Estimates for ideal, clean interfaces

SrNbO3(010) (Pnma) on top of VFeSb(100) (F-43m)
functional: ML-r²SCAN+rVV10
remark: this method failed a lab check: work of separation
ideal work of separation (W_sep): 2.34 J m-2

Pm-3m UO3(110) on I4/mmm SnF4(001)
functional: ML-r²SCAN+rVV10
ideal work of separation (W_sep): 0.27 J m-2

TiGe2(010) (Fddd) on top of FeAs2(101) (Pnnm)
functional: ML-r²SCAN+rVV10
remark: this method failed a lab check: work of separation
ideal work of separation (W_sep): 2.17 J m-2

P63mc MoN(11-20) on C2/m Pt3Si(110)
functional: ML-r²SCAN+rVV10
ideal work of separation (W_sep): 3.66 J m-2

C2/c SrAl4O7(100) on P63mc BeO(10-10)
functional: ML-r²SCAN+rVV10
ideal work of separation (W_sep): 0.98 J m-2

TbAs(100) (Fm-3m) on top of SrCaSi(001) (Pnma)
functional: ML-r²SCAN+rVV10
remark: this method failed a lab check: work of separation
ideal work of separation (W_sep): 1.02 J m-2

Cmc21 WP2(010) on P-3m1 La2O3(0001)
functional: ML-r²SCAN+rVV10
remark: this method failed a lab check: work of separation
ideal work of separation (W_sep): 0.76 J m-2

LaRh2(110) (Fd-3m) on top of ZrTe3(10-1) (P21/m)
functional: ML-r²SCAN+rVV10
ideal work of separation (W_sep): 2.28 J m-2

AgCl(100) (Fm-3m) on top of As2Te3(100) (C2/m)
functional: ML-r²SCAN+rVV10
ideal work of separation (W_sep): 0.38 J m-2

HoTl(110) (Pm-3m) on top of BaCO3(101) (Pnma)
functional: ML-r²SCAN+rVV10
remark: this method failed a lab check: work of separation
ideal work of separation (W_sep): 0.88 J m-2

6H SiC(10-10) on Fm-3m LiI(100)
functional: ML-r²SCAN+rVV10
ideal work of separation (W_sep): 0.71 J m-2

Ti-ended Ti5Si3(10−11) (Mn5Si3 type)/Bi(0001) interface
functional: ML-r²SCAN+rVV10
remark: this method has passed no lab check, and failed one on pairs that react
separation work: 1.65 J m-2